About these data: all values are estimated by a machine-learned model of the named method and are neither calculated nor measured. Some random noise has been added.

Using ML-predicted HSE06, we find that the total vacancy-dopant binding energy for a single Be2Zn2V defect in Si (Fd-3m) (remark: all defects neutral) is 6.6 eV.
In this work, the total binding energy (energy released on assembling the neutral cluster from isolated neutral defects) for the vacancy-centred BeP2V cluster in Ge (Fd-3m) at the ML-predicted HSE06 level is 3.49 eV.
The ML-predicted HSE06 result for the interstitial trapping energy (energy before capture minus energy after, neutral charge states throughout) of an interstitial Hf atom held at the vacancy-dopant cluster AsV in Ge is about 3.1 eV.
Turning to the defect in silicon made by adding the Pd_i defect to a vacancy with four As on neighbouring lattice sites, the ML-predicted HSE06 trap binding energy (last interstitial only, all species neutral, positive if trapped) amounts to 2.15 eV.
Method: ML-predicted HSE06; property: pair stabilization energy (energy saved by combining two neutral defects into a neutral complex); structure: the F interstitial directly beside Ba at a site normally held by Ge in SiGe (F-43m); value: 2.21 eV.
We consider one Be atom in place of a host Si atom and a single Cu atom replacing Ge in adjacent positions in the SiGe lattice, for which the ML-predicted HSE06 pairing energy (isolated neutral defects minus neutral pair, positive if bound) is about 0.8 eV.
Applied to a pair of adjacent defects in SiGe comprising a single Zn interstitial and Sb on the Si sublattice, ML-predicted HSE06 gives the pair dissociation energy (energy needed to split the neutral pair into isolated neutral defects) as about 0.5 eV.
[ML-predicted HSE06] The interstitial-to-cluster binding energy for a monovacancy with one Te substituted in its first shell in Si after capturing the Na interstitial (remark: all defects neutral) is 2.0 eV.
For interstitial Zr as a nearest neighbour of one Co atom in place of a host Si atom in SiGe (F-43m), we find the ML-predicted HSE06 neutral complex binding energy to be 2.28 eV.
Question: For Al at an interstitial site next to an extra Mn atom between lattice sites in SiGe, what is the binding energy (neutral pair relative to its separate neutral parts, positive if bound) in ML-predicted HSE06? Answer: 1.5 eV.
For the incremental interstitial binding energy for the defect in silicon made by adding Hf at an interstitial site to the Be3V cluster (remark: all defects neutral), the ML-predicted HSE06 value is 2.51 eV.
We report the ML-predicted HSE06 vacancy-dopant cluster binding energy (amount by which the neutral cluster lies below all its isolated neutral parts) for the vacancy-centred SSb3V cluster in Ge (Fd-3m) as 6.71 eV.
We consider a defect pair in SiGe with vanadium at an interstitial site next to one Li atom in an interstitial position, for which the ML-predicted HSE06 association energy (energy released on pairing, with all species neutral) is 0.38 eV.
In the ML-predicted HSE06 description of a dopant-vacancy complex of composition SP2V in germanium, the full dissociation energy (cost of separating the cluster into a vacancy and individual dopants, all neutral) is 5.2 eV.
Going by ML-predicted HSE06, the neutral complex binding energy for N substituting for Si and a single Ag atom replacing Si in adjacent positions in the Si (Fd-3m) lattice should be 2.5 eV.
The predicted binding energy for the nearest-neighbour pair of one Cu atom in an interstitial position and substitutional In on the Si site in SiGe, ordered as zinc blende (the real alloy is random) (remark: all defects neutral), using ML-predicted HSE06, is 1.4 eV.
